Estimates, from a fitted model

# ML-estimated forbidden gap [eV]; ML-estimated volume per atom [Å³]
EuHgSiSe₄ 2.2 27
K₂Zr₂Zn₃S₈ 2.5 24
H₄Si₁₀O₃F₃ 2.4 15.9
CsInAs₂O₇ 4.1 16.0
monoclinic Ni₂PbO₂ (space group C2/c, no. 15) 1.4 13.6
K3Nb3Ge2Se13 1.4 27
orthorhombic Ba₃Al₂P₄S₁₆ (space group Pbcn, no. 60) 3.6 25
K₃Li₂Zn₅As₅ 1.3 22
SrCdSnS₄ 2.6 26
K₁.₉Rb₀.₁Dy₂Ti₃O₁₀ 3.4 12.7
As0.87Sn0.13 0.66 23
Ca₅Bi₁₄S₂₆ 1.0 25
Ba3Lu2P4O16 (space group Pbcn) 6.8 14.1
PrAsS₄ 2.4 24
Li₀.₂K₀.₈F 10.6 16.8
orthorhombic K₂CdSnTe₄ (space group Pna2₁, no. 33) 1.4 34
K₂CrAgCl₆ 2.3 26
TiZnTeCl₄ 1.6 27
NaBiBaSe₃ 1.1 30
Al₀.₅₄Cd₀.₄₆As 1.4 23
Ca₀.₂₅Sr₀.₇₅In₂O₄ 3.8 13.1
Bi(BrO₃)₃ 3.8 15.6
Zn₀.₁₉Cd₀.₈₁S 2.6 24
Cu2Sn0.8Ge0.2S3 1.2 19.9
Cs₂Ba₃Se₄ 3.3 39
InSi0.9Ge0.1S3 2.4 23
SrNiGe₂S₆ 1.9 22
Y₂CoFeS₆ 0.75 19.3
Y2MgPtO6 2.7 11.6
Na1.92Zn2Ag0.08S3 3.4 21
Sr₁.₈Ba₀.₂TiO₄ 3.5 13.8
orthorhombic Rb₂HgSe₂(H₂O)₂ (space group Cccm, no. 66) 2.4 19.3